{"compound": "HfPt₃Sb₂P₂", "space_group": "P3m1, no. 156", "method": "ML-r²SCAN", "sunlight absorbed by an opaque piece [%]": 42.0}
{"compound": "Sc₄Ti₂Ga₃Sb₅", "space_group": "P422, no. 89", "method": "ML-r²SCAN", "sunlight absorbed by an opaque piece [%]": 48.9}
{"compound": "Ni8P", "space_group": "I4/mmm", "method": "ML-r²SCAN", "sunlight absorbed by an opaque piece [%]": 30.2}
{"compound": "BiFePO₆", "space_group": "P-31c, no. 163", "method": "ML-r²SCAN", "sunlight absorbed by an opaque piece [%]": 75.1}
{"compound": "LaAg₄Pd₄", "space_group": "I4/m, no. 87", "method": "ML-r²SCAN", "sunlight absorbed by an opaque piece [%]": 43.4}
{"compound": "MoFe8", "space_group": "I4/mmm", "method": "ML-r²SCAN", "sunlight absorbed by an opaque piece [%]": 38.8}
{"compound": "Sr₃Y₂Ga₄B₆Au₂₁", "space_group": "C2/m, no. 12", "method": "ML-r²SCAN", "sunlight absorbed by an opaque piece [%]": 35.1}
{"compound": "LaGaCu₄", "space_group": "Cmmm, no. 65", "method": "ML-r²SCAN", "sunlight absorbed by an opaque piece [%]": 33.1}
{"compound": "MgScIn₂", "space_group": "P4/mmm, no. 123", "method": "ML-r²SCAN", "sunlight absorbed by an opaque piece [%]": 39.8}
{"compound": "Y₂Hf₃Mg₅Ag₅", "space_group": "I4/mmm, no. 139", "method": "ML-r²SCAN", "sunlight absorbed by an opaque piece [%]": 36.7}
{"compound": "HfIrSn₄", "space_group": "Cmcm, no. 63", "method": "ML-r²SCAN", "sunlight absorbed by an opaque piece [%]": 40.2}
{"compound": "PtPd₄V", "space_group": "C2/m, no. 12", "method": "ML-r²SCAN", "sunlight absorbed by an opaque piece [%]": 28.7}
{"compound": "ordered ScGe₀.₇₅Si₀.₂₅", "space_group": "Pmm2, no. 25", "method": "ML-r²SCAN", "sunlight absorbed by an opaque piece [%]": 50.5}
{"compound": "TiCa₅In₄", "space_group": "P4/mmm, no. 123", "method": "ML-r²SCAN", "sunlight absorbed by an opaque piece [%]": 36.0}
{"compound": "CeIrAl", "space_group": "Pnma, no. 62", "method": "ML-r²SCAN", "sunlight absorbed by an opaque piece [%]": 44.1}
{"compound": "Sc₂ZrCu", "space_group": "P4/mmm, no. 123", "method": "ML-r²SCAN", "sunlight absorbed by an opaque piece [%]": 38.6}
{"compound": "Er₃AsTe₂", "space_group": "P-3m1, no. 164", "method": "ML-r²SCAN+rVV10", "sunlight absorbed by an opaque piece [%]": 52.6}
{"compound": "Ti₄InC₂Se", "space_group": "P-6m2, no. 187", "method": "ML-r²SCAN", "sunlight absorbed by an opaque piece [%]": 47.8}
{"compound": "La₅MgVNiRu₆", "space_group": "P6₃22, no. 182", "method": "ML-r²SCAN", "sunlight absorbed by an opaque piece [%]": 39.6}
{"compound": "La₂N₂H", "space_group": "C2/c, no. 15", "method": "ML-r²SCAN", "sunlight absorbed by an opaque piece [%]": 72.6}
{"compound": "CoZn₃", "space_group": "P6₃/mmc, no. 194", "method": "ML-r²SCAN", "sunlight absorbed by an opaque piece [%]": 37.8}
{"compound": "YPtSi₂", "space_group": "Immm, no. 71", "method": "ML-r²SCAN", "sunlight absorbed by an opaque piece [%]": 50.4}
{"compound": "Ta₂Mo₃Ni₃", "space_group": "Pmmm, no. 47", "method": "ML-r²SCAN", "sunlight absorbed by an opaque piece [%]": 35.6}
{"compound": "Ti₂YGe₆", "space_group": "C222, no. 21", "method": "ML-r²SCAN", "sunlight absorbed by an opaque piece [%]": 41.6}
{"compound": "SrTaO₃", "space_group": "Pm-3m, no. 221", "method": "ML-r²SCAN", "sunlight absorbed by an opaque piece [%]": 34.6}
{"compound": "Rb₃Tl₃Sn₂BiTe₁₆", "space_group": "Cm, no. 8", "method": "ML-r²SCAN+rVV10", "sunlight absorbed by an opaque piece [%]": 58.4}
{"compound": "YPt₅In₇", "space_group": "Imm2, no. 44", "method": "ML-r²SCAN", "sunlight absorbed by an opaque piece [%]": 39.4}
{"compound": "La₂Ti₃Re₂₃Si₆Rh", "space_group": "Cm, no. 8", "method": "ML-r²SCAN", "sunlight absorbed by an opaque piece [%]": 41.1}
{"compound": "Ta2WAl3", "space_group": "Cmmm", "method": "ML-r²SCAN", "sunlight absorbed by an opaque piece [%]": 39.1}
{"compound": "CrSb₂Mo₄W", "space_group": "Fm-3m, no. 225", "method": "ML-r²SCAN", "sunlight absorbed by an opaque piece [%]": 39.3}
{"compound": "Sr₄Zn₁₀Ga₅Ag₅", "space_group": "P2₁/m, no. 11", "method": "ML-r²SCAN", "sunlight absorbed by an opaque piece [%]": 31.4}
{"compound": "Mg₂Sc₁₀Nb₁₀Ru₃", "space_group": "P4mm, no. 99", "method": "ML-r²SCAN", "sunlight absorbed by an opaque piece [%]": 38.8}